Output of a DFT surrogate for possibly hypothetical materials

ML-r2SCAN run on Ga1 Ti1 Zn2 (#123) finished: small-sphere absorption in water over the 700–1350 nm range = 6.78 μm²/μm³
ML-r2SCAN run on Zr5AgIn4 (P4/mmm) finished: small-sphere absorption in water over the 700–1350 nm range = 6.73 μm²/μm³
ML-r2SCAN run on Pd2Sn (Pnma) finished: small-sphere absorption in water over the 700–1350 nm range = 5.60 μm²/μm³
ML-r2SCAN run on C1 Ga8 S14 Ta1 Ti28 (#166) finished: small-sphere absorption in water over the 700–1350 nm range = 4.81 μm²/μm³
ML-r2SCAN run on Al7 Mg8 Sn2 Y10 (#189) finished: small-sphere absorption in water over the 700–1350 nm range = 4.78 μm²/μm³
ML-r2SCAN run on Al5 Co8 Hf1 Ti5 Y1 (#74) finished: small-sphere absorption in water over the 700–1350 nm range = 4.26 μm²/μm³
ML-r2SCAN run on Pd1 S1 Sb1 (#29) finished: small-sphere absorption in water over the 700–1350 nm range = 6.05 μm²/μm³
ML-r2SCAN run on Al1 La1 Pd1 Rh1 (#47) finished: small-sphere absorption in water over the 700–1350 nm range = 6.37 μm²/μm³
ML-r2SCAN run on SmIr3B2 (P6/mmm) finished: small-sphere absorption in water over the 700–1350 nm range = 4.74 μm²/μm³
ML-r2SCAN run on Au2 K1 Sn2 (#139) finished: small-sphere absorption in water over the 700–1350 nm range = 5.97 μm²/μm³
ML-r2SCAN run on Al4 Ga3 Ge1 Ni8 (#99) finished: small-sphere absorption in water over the 700–1350 nm range = 9.9 μm²/μm³
ML-r2SCAN run on B1 Rh7 Sb2 (#139) finished: small-sphere absorption in water over the 700–1350 nm range = 3.63 μm²/μm³
ML-r2SCAN run on SrCu5Al7 (Imm2) finished: small-sphere absorption in water over the 700–1350 nm range = 4.20 μm²/μm³
ML-r2SCAN run on Ni3 Pt1 Si4 Y2 (#166) finished: small-sphere absorption in water over the 700–1350 nm range = 7.46 μm²/μm³
ML-r2SCAN+rVV10 run on Mg1 Sb7 Sc6 Sn1 (#8) finished: small-sphere absorption in water over the 700–1350 nm range = 5.25 μm²/μm³
ML-r2SCAN run on Co1 Ni1 Pt1 Ta1 (#47) finished: small-sphere absorption in water over the 700–1350 nm range = 2.02 μm²/μm³
ML-r2SCAN run on CaTaVCu2 (C2/m) finished: small-sphere absorption in water over the 700–1350 nm range = 5.10 μm²/μm³
ML-r2SCAN run on Sb6 Sc1 Y1 (#123) finished: small-sphere absorption in water over the 700–1350 nm range = 3.10 μm²/μm³
ML-r2SCAN run on Ge1 Ru2 W1 Zr1 (#123) finished: small-sphere absorption in water over the 700–1350 nm range = 3.66 μm²/μm³
ML-r2SCAN run on Ir1 Ti5 Zn2 (#139) finished: small-sphere absorption in water over the 700–1350 nm range = 4.23 μm²/μm³
ML-r2SCAN+rVV10 run on Au3 Si2 Sr1 (#63) finished: small-sphere absorption in water over the 700–1350 nm range = 6.69 μm²/μm³
ML-r2SCAN run on La1 Rh1 Sb1 (#62) finished: small-sphere absorption in water over the 700–1350 nm range = 7.21 μm²/μm³
ML-r2SCAN run on PdCoIn5 (P4/mmm) finished: small-sphere absorption in water over the 700–1350 nm range = 4.35 μm²/μm³
ML-r2SCAN run on Ba9Fe7Cu10Si7Ge5 (P4mm) finished: small-sphere absorption in water over the 700–1350 nm range = 6.38 μm²/μm³